Properties predicted by machine learning (not first-principles results)

Task: estimate the ML-PBEsol, of the electrons alone, at long wavelengths result for Ba$_{4}$As$_{2}$O (I4/mmm, No. 139).
Answer: refractive index 3.0

Task: estimate the ML-HSE06 result for La$_{2}$PoO$_{5}$ (Pnma, No. 62).
Answer: refractive index 2.1

Q: What does ML-HSE06 give for CdZn$_{3}$O$_{4}$ (Pmn2$_{1}$, No. 31)?
A: The refractive index is 2.0.

Q: What does ML-r²SCAN and r²SCAN+rVV10 give for TiZr3O8 (R-3m)?
A: The refractive index is 2.3.

Q: What does ML-r²SCAN+U and HSE06 give for Zn$_{2}$CaVO$_{6}$ (P1, No. 1)?
A: The refractive index is 2.0.

Q: What does ML-r²SCAN and r²SCAN+rVV10 give for K3SiSe3 (C2/m)?
A: The refractive index is 1.9.

Q: What does ML-HSE06 give for K4Th4Nb3VO20 (Pnma)?
A: The refractive index is 2.0.

Q: What does ML-HSE06 give for BSb$_{3}$O$_{9}$ (C2/m, No. 12)?
A: The refractive index is 1.9.

Q: What does ML-r2SCAN give for Li7Ti7SiAs7O37 (Pnma)?
A: The refractive index is 1.9.

Q: What does ML-HSE06, on the structure from r²SCAN+U+rVV10, of the electrons alone, at long wavelengths give for Er$_{2}$Cr$_{3}$O$_{12}$ (P4/nmm, No. 129)?
A: The refractive index is 1.9.

Task: estimate the ML-r2SCAN result for LiAlSi2O6·H2O (P1).
Answer: refractive index 1.52

Task: estimate the ML-HSE06 result for NiGeTe$_{2}$PdCO$_{12}$ (P312, No. 149).
Answer: refractive index 2.0